Task: estimate the ML-r2SCAN+rVV10 result for non-crystalline S-Se-Te-Ge (19 at.% Se, 9 at.% Te and 7 at.% Ge, balance S) (remark: a learned potential made the glass).
Answer: formation energy 0.04 eV/atom

Q: What does ML-r2SCAN+rVV10 with HSE06 band edges give for the Ti-terminated orthorhombic perovskite-structured CaTiO₃(010)/Os(0001) interface?
A: The electron barrier is 0.66 eV.

Q: What does ML-r²SCAN give for amorphous SiO2/HfO2 with an oxide layer of Ta (remark: a learned potential made the glass; this method failed a lab check; the HfO2 is largely crystalline)?
A: The threshold shift is -0.220 V.

Q: What does ML-HSE06 give for Bi₂Sn₂Hg (P4/mbm)?
A: The estimated band gap is 0.00 eV.

Task: estimate the ML model of the study of adsorption in HSE06 (starting from r2SCAN's structures) result for the (001) surface plane of MgWSc (P4/nmm).
Answer: adsorption energy of F by HSE06 -2.28 eV

Task: estimate the ML-r2SCAN+rVV10 result for the FeB-structured ZrSi(210)/CuPd(110) interface (remark: this method failed a lab check).
Answer: work of separation 3.56 J/m²

Q: What does ML-HSE06 give for the (113) surface of AgIn4AlSe8 (P-42m) (from the bulk band edges)?
A: The ionization energy is 6.18 eV.

Task: estimate the ML-r²SCAN result for the (11-2) surface plane of barium hexahydroxocuprate(II) (Ba₂Cu(OH)₆) (P2₁/c).
Answer: surface energy 0.47 J/m2

Q: What does ML-r2SCAN+rVV10 with HSE06 band edges give for Pd₇Se₂(001) (P2₁/c) on top of SiO₂(01-11) (P3₂21) (remark: this method failed a lab check)?
A: The electron barrier is 4.07 eV.

Task: estimate the ML-r²SCAN result for the (411) surface plane of Nb₄Gd₃O₁₂ (Im-3m).
Answer: surface energy 1.23 J/m2

Task: estimate the ML-r²SCAN result for BiNb₃HfSe (P4mm).
Answer: shear modulus 31.5 GPa

Task: estimate the ML-r²SCAN result for Ir and Y on each other's sites in Y6GaAg3Ir2 (P1) (charge: 0).
Answer: energy to exchange two nearby atoms 3.42 eV

Q: What does ML-r²SCAN give for AlBa₅PN₆ (P6₃/m) (at 300 K)?
A: The isotopically pure lattice thermal conductivity is 2.12 W/(m K).

Task: estimate the ML-r2SCAN+rVV10 with HSE06 band edges result for the Co(10-10)–GeS monolayer interface (remark: this method failed a lab check).
Answer: electron barrier 0.84 eV

Q: What does ML-r²SCAN give for the (001) surface plane of C₂AuF₄ (C2/c)?
A: The ionization energy is 6.90 eV.

Task: estimate the ML-r2SCAN+rVV10 with HSE06 band edges result for Al(100) (Fm-3m) on top of CuInO₂(11-20) (R-3m) (remark: this method failed a lab check).
Answer: electron barrier 0.10 eV